Within ML-HSE06, the (120) surface of BiMnAlO5 (Pbam) (from the bulk band edges) is found to have an ionization energy of 6.73 eV.